Rough figures, taken from calculations and perturbed at random

Hf1 O4 Zr1 (Pc), H–vacancy defect pair (H<sub>i</sub>–v<sub>Zr</sub>), alloy with ordered site occupancy
functional: approximate HSE06 hybrid DFT
remark: v_Zr can rearrange into a lower defect
complex binding energy (positive = bound) for v<sub>Zr</sub><sup>4-</sup> + H<sub>i</sub><sup>+</sup> → (v<sub>Zr</sub>-H<sub>i</sub>)<sup>3-</sup>: 2.68 eV

InGaZnO4 (P2/m), vacancy of In next to interstitial H, an ordered alloy
functional: approximate HSE06 hybrid DFT
remark: the host may rearrange around v_In–H_i(+1)
(−/+) defect level above the top of the valence band: 1.52 eV

quartz (SiO<sub>2</sub>) (P3<sub>2</sub>21), N–Ge defect pair (N<sub>O</sub>–Ge<sub>Si</sub>)
functional: approximate HSE06 hybrid DFT
complex binding energy (positive = bound) for neutral defects: 0.41 eV

ferroelectric orthorhombic HfO<sub>2</sub>, Si–N defect pair (Si<sub>Hf</sub>–N<sub>O</sub>)
functional: approximate HSE06 hybrid DFT
complex binding energy (positive = bound) for neutral defects: 0.98 eV

β-Ga<sub>2</sub>O<sub>3</sub> (C2/m), Si–Hf defect pair (Si<sub>Ga</sub>–Hf<sub>Ga</sub>)
functional: approximate HSE06 hybrid DFT
complex binding energy (positive = bound) for Fermi energy at mid-gap: -0.32 eV

Ga1 P1, S–Cd defect pair (S<sub>P</sub>–Cd<sub>Ga</sub>)
functional: approximate HSE06 hybrid DFT
complex binding energy (positive = bound) for neutral defects: 3.19 eV

cubic diamond (C), O–Be defect pair (O<sub>C</sub>–Be<sub>C</sub>)
functional: approximate HSE06 hybrid DFT
complex binding energy (positive = bound) for Fermi energy at the conduction band edge: 1.56 eV

ordered zinc-blende SiGe (F-43m), migration of the Ta interstitial, q=+1, unpaired electrons: 2
functional: approximate r2SCAN meta-GGA
E<sub>mig</sub> for 3D diffusion: 1.63 eV

Ga1 N1, F–C defect pair (F<sub>i</sub>–C<sub>Ga</sub>)
functional: approximate HSE06 hybrid DFT
remark: C_Ga–F_i can rearrange into a lower defect; F_i can rearrange into a lower defect
complex binding energy (positive = bound) for neutral defects: 4.56 eV

rock-salt TaC (Fm-3m), vacancy-assisted diffusion of substitutional Ge on Ta sites
functional: approximate r2SCAN meta-GGA
remark: The lowest form has the vacancy as far from the guest as the definition allows, so they may repel, and be kept together only by the definition
E<sub>mig</sub> for 3D diffusion: 4.79 eV

Hf1 O4 Si1 (I4<sub>1</sub>/amd), N–B defect pair (N<sub>O</sub>–B<sub>Si</sub>)
functional: approximate HSE06 hybrid DFT
complex binding energy (positive = bound) for B<sub>Si</sub><sup>-</sup> + N<sub>O</sub><sup>0</sup> → (B<sub>Si</sub>-N<sub>O</sub>)<sup>-</sup>: 0.28 eV

SiC (P63mc), Fe migration by the interstitial mechanism, 4H, charge +2
functional: approximate HSE06 hybrid DFT
remark: At the highest saddle the closed shell isn't the lowest electronic state; If the spin changes on the way, to 4 unpaired electrons, the barrier in r2SCAN could be as low as 2.48 eV; If the spin changes on the way, to 4 unpaired electrons, the barrier in HSE06 could be as low as 2.27 eV; If the spin changes on the way, to 2 unpaired electrons, the barrier in r2SCAN in the smaller cell could be as low as 2.63 eV
barrier to migration along the (0 0 1) plane: 3.03 eV

In1 P1, migration of the Sn interstitial, q=+2
functional: approximate r2SCAN meta-GGA
E<sub>mig</sub> for 3D diffusion: 0.78 eV

Ge, H–Si defect pair (H<sub>i</sub>–Si<sub>Ge</sub>)
functional: approximate HSE06 hybrid DFT
complex binding energy (positive = bound) for Si<sub>Ge</sub><sup>0</sup> + H<sub>i</sub><sup>+</sup> → (Si<sub>Ge</sub>-H<sub>i</sub>)<sup>+</sup>: -0.03 eV

Cu2 O1 (Pn-3m), Na–N defect pair (Na<sub>Cu</sub>–N<sub>O</sub>)
functional: approximate HSE06 hybrid DFT
complex binding energy (positive = bound) for neutral defects: -0.42 eV

rhombohedral LaAlO<sub>3</sub> (R-3c), migration of the Pt interstitial, q=+2
functional: approximate r2SCAN meta-GGA
E<sub>mig</sub> for 3D diffusion: 3.63 eV